Rough figures, taken from calculations and perturbed at random.

Our approximate r2SCAN meta-GGA estimate of the max. ETS over solute jumps for diffusion of tungsten-site silver via tungsten vacancies in W is 0.61 eV.
Density functional theory with approximate r2SCAN meta-GGA puts the max. ETS over solute jumps for P migration by the vacancy mechanism in Ge (Fd-3m, diamond-cubic, on Ge's site, paired with a vacancy of Ge, charge -1) (remark: At the lowest form or the saddle a carrier is only weakly bound, and spreads over much of the supercell) at about 0.87 eV.
For a system consisting of diffusion of zinc-site tin via zinc vacancies in ZnSe (q=0), the approximate HSE06 hybrid DFT max. ETS over solute jumps is 0.91 eV.
We consider Ge migration by the vacancy mechanism in NiSi2 (Fm-3m, fluorite-type, on Si's site, paired with a vacancy of Si), for which the approximate r2SCAN meta-GGA max. ETS over solute jumps is about 1.85 eV.
In approximate HSE06 hybrid DFT, the max. ETS over solute jumps associated with diffusion of silicon-site germanium via silicon vacancies in Si (q=0) is about 0.1 eV.
For Ge migration by the vacancy mechanism in Y2O3 (Ia-3, bixbyite, on Y's site, paired with a vacancy of Y, charge -2), the approximate r2SCAN meta-GGA max. ETS over solute jumps is about 2.5 eV.
For diffusion of tin-site indium via tin vacancies in rutile SnO₂ (P4₂/mnm, tetragonal, q=-5) (remark: r2SCAN's barrier changed by -0.46 eV from the smaller supercell to the larger, so it may not be converged in the cell's size; The guest and the vacancy have formal charges of one sign, so they may repel, and be kept together only by the definition), the max. ETS over solute jumps at the approximate r2SCAN meta-GGA level of theory is about 2.11 eV.
If you need the max. ETS over solute jumps for diffusion of tantalum-site indium via tantalum vacancies in WC-type TaN (P-6m2, hexagonal), approximate r2SCAN meta-GGA gives 1.73 eV.
For diffusion of tungsten-site platinum via tungsten vacancies in W, the max. ETS over solute jumps expected from approximate r2SCAN meta-GGA is about 0.92 eV.
Approximate r2SCAN meta-GGA predicts the max. ETS over solute jumps for In migration by the vacancy mechanism in GeO2 (P42/mnm, rutile, on Ge's site, paired with a vacancy of Ge, charge -5) (remark: The guest and the vacancy have formal charges of one sign, so they may repel, and be kept together only by the definition) to be about 2.25 eV.
Here the max. ETS over solute jumps for F migration by the vacancy mechanism in LiTaO3 (R3c, rhombohedral, on O's site, paired with a vacancy of O, charge +3) (remark: The guest and the vacancy have formal charges of one sign, so they may repel, and be kept together only by the definition) is given by approximate HSE06 hybrid DFT as about 0.65 eV.
Within the approximate r2SCAN meta-GGA approximation, the max. ETS over solute jumps for Ti migration by the vacancy mechanism in In2O3 (Ia-3, bixbyite, on In's site, paired with a vacancy of In, charge -2) (remark: The lowest form's or the saddle's largest moves, in the smaller cell and then in HSE06, add up to over 0.8 Å, so HSE06's value is less sure) takes the value about 2.4 eV.
Density functional theory with approximate r2SCAN meta-GGA puts the max. ETS over solute jumps for Ru migration by the vacancy mechanism in Ti (P63/mmc, hcp, on Ti's site, paired with a vacancy of Ti) at 1.07 eV.
As for diffusion of aluminum-site titanium via aluminum vacancies in AlAs (q=-2), the max. ETS over solute jumps with approximate HSE06 hybrid DFT comes out at about 0.62 eV.
For Si migration by the vacancy mechanism in AlN (P63mc, wurtzite, on Al's site, paired with a vacancy of Al, charge -2), the max. ETS over solute jumps expected from approximate r2SCAN meta-GGA is 3.3 eV.
Our approximate HSE06 hybrid DFT estimate of the max. ETS over solute jumps for Y migration by the vacancy mechanism in InP (F-43m, zinc-blende, on In's site, paired with a vacancy of In, charge -3) is 0.2 eV.
